Neural-network predictions for known or invented materials.

crystal & space group & case & functional & remark & result \\
\hline
CuIn2PtS2 & Pm-3 & - & ML-DFT (r2SCAN) & - & volume per atom 20 Å³ per atom \\
MnNi$_{5}$ & I$\bar{4}$2d & - & ML-DFT (r2SCAN) & - & DOS spin polarization at E$_{F}$ -65 % \\
Mg$_{3}$Cu$_{4}$Pd$_{4}$ & Immm & - & ML-DFT (r2SCAN) & - & minimum Drude plasma frequency over polarization directions 5.2 eV \\
La5Pd2O12 & C2/m & - & ML-DFT (r2SCAN) & - & elastic stiffness C44 51 GPa \\
HfTaC$_{2}$P$_{2}$ & P4mm & - & ML-DFT (r2SCAN) & - & DOS at the Fermi level 0.23 per eV per atom \\
Pr$_{2}$Zn$_{12}$SeN$_{3}$O$_{7}$F$_{5}$ & P6$_{3}$/m & 300 K & ML-DFT (r2SCAN) & - & 100 × τ$_{4ph}$⁻¹/τ$_{total}$⁻¹ for heat-carrying modes 16 \\
Ba$_{8}$HfTi$_{7}$O$_{24}$ & I4/mmm & - & ML-r2SCAN with spin–orbit coupling & - & conduction-band spin-splitting coefficient α 0.000 eV Å \\
Rb6La4CePuS12 & Cm & - & ML-r2SCAN+rVV10 shifted to the HSE06 gap & - & Δn (long-wavelength limit) 0.08 \\
LaPt$_{2}$Ga$_{3}$ & Cmcm & - & ML-DFT (r2SCAN) & - & ε$_{2}$ at 633 nm 22 \\
Sr$_{2}$PtO$_{3}$ & Immm & - & ML-DFT (r2SCAN) & - & predicted band gap volume deformation potential -0.7 eV \\
La$_{2}$Rh & R$\bar{3}$m & - & ML-DFT (r2SCAN) & - & minimum Drude plasma frequency over polarization directions 3.3 eV \\
Ag2ZnSiSe2S2 & Fmm2 & at 300 K & ML-DFT (r2SCAN) & - & isochoric heat capacity Cv 1.7 MJ/(m³ K) \\
CrHfO$_{5}$ & Pnma & - & ML-r2SCAN+U & - & ΔE to next CB (same spin) 0.0 eV \\
Ta6NiZn & P4/mmm & - & ML-DFT (r2SCAN) & - & root mean square (RMS) electron velocity on the Fermi surface 3.2 ×10⁵ m/s \\
Y$_{10}$Si$_{2}$Ag$_{9}$Bi$_{3}$S$_{28}$ & C2 & - & ML-hybrid DFT (HSE06) & - & optical index n 2.6 \\
CaMg(O2)2 & C2 & - & ML-hybrid DFT (HSE06) & - & predicted band gap with SOC 5.3 eV \\
La$_{3}$Cu$_{2}$Si$_{9}$ & Immm & - & ML-DFT (r2SCAN) & - & first (lowest) plasmon energy 15 eV \\
NbPdGe & Pnma & - & ML-DFT (r2SCAN) & - & total solar absorptance of an opaque surface 46 % \\
La$_{3}$AuSnS$_{7}$ & P6$_{3}$ & - & ML-DFT (r2SCAN) & - & maximum thickness-shear electromechanical coupling coefficient k² 8 % \\
Fe$_{3}$Cu$_{3}$Tc$_{2}$ & Immm & - & ML-DFT (r2SCAN) & - & interband part of Im ε(ω) at a photon energy of 3 eV 19 \\
strontium tetrafluoroborate & Pnnm & - & ML-r2SCAN+U & - & A^U 2.3 \\
AgScO$_{2}$ & Pna2$_{1}$ & nitrogen at the oxygen position & ML-hybrid DFT (HSE06) & further charges may be stable & (0/-) level's depth below the conduction band minimum 1.3 eV \\
Ge$_{3}$FeIr$_{2}$ & P$\bar{3}$m1 & - & ML-DFT (r2SCAN) & - & cohesive energy 5.2 eV/atom \\
Cs$_{3}$TiBr$_{6}$ & P2$_{1}$/c & - & ML-r2SCAN+U+rVV10 shifted to the HSE06 gap & - & birefringence at a wavelength of 589 nm 0.010 \\
CuPt$_{2}$Mg$_{2}$ & P2$_{1}$/m & - & ML-DFT (r2SCAN) & - & first (lowest) plasmon energy 14 eV \\
SrGeIr2Ga & P4/nmm & - & ML-DFT (r2SCAN) & - & absorption cross section per unit volume of a small sphere in water from 400 to 700 nm 17 μm²/μm³ \\
P$_{20}$H$_{22}$Br$_{2}$I$_{2}$N$_{8}$Pd$_{4}$S$_{2}$ & P$\bar{1}$ & - & ML-hybrid DFT (HSE06) & - & predicted band gap with SOC 1.9 eV \\
C$_{28}$H$_{28}$N$_{2}$O$_{4}$ & P$\bar{1}$ & - & ML-r2SCAN+rVV10 & - & cohesive energy 5.0 eV/atom \\
FrV2TaO8 & P-3 & - & ML-DFT (r2SCAN) & - & m$_{h}$ (∥ ab) 4 m_0 \\
Lu6WO12 & P-3m1 & neutral W vacancy, W-rich & ML-DFT (r2SCAN) & - & unrelaxed E$_{form}$ 19 eV \\
CaAgBiS$_{3}$ & P2$_{1}$/m & - & ML-r2SCAN with spin–orbit coupling & - & conduction-band spin-splitting coefficient α 0.000 eV Å \\
Zr3Ni2PdIn3 & P-62m & - & ML-DFT (r2SCAN) & - & highest plasma frequency ω$_{p}$ in any direction 4.4 eV \\